Estimates, from a fitted model

For each compound: ML-estimated band gap [eV]; ML-estimated modulus of compression [GPa]
K2Na0.9Li2.1InO4 4.0 57
Ba3InS4Cl0.98Br0.02 3.5 41.7
BaPrCuSe3 1.9 47.3
Ba1.6Sr0.4ZnWO6 (space group Fm-3m) 3.7 134
C22H22N2O2S1.84Se0.16 2.3 10.5
Ag2In1.92Lu0.08SnTe6 0.70 26.9
NaB3As2Se10 2.1 18.8
K3NdGe2.25Si0.75H2O10 5.0 54
Mg2Sn0.7Si0.3 (space group Fm-3m) 0.46 45.7
Cd2In8Ge3Se8 1.0 39.5
Zn2InAgSe4 1.4 53
KFeTe2 0.53 20.0
Tl0.01K0.99InSe2 2.6 24.1
KInTe2S6 2.0 19.9
Sr0.96Ag0.04Pt3O4 0.37 210
Cs2MnV2O6F2 2.1 36.7
BaEu2CdO5 3.1 110
KLaSiS4 3.9 27.2
Pb0.05Sr1.95GaNbO6 (space group I4/m) 3.7 162
LaBiTe0.08S0.92SeO 0.49 62
PbI4 (space group P21/c) 1.7 10.7
CeTlTe4 0.52 31.9
TlBi0.16Sb0.84Te2 0.21 34.2
Ga2SiGeS6 (space group Fdd2) 2.7 31.9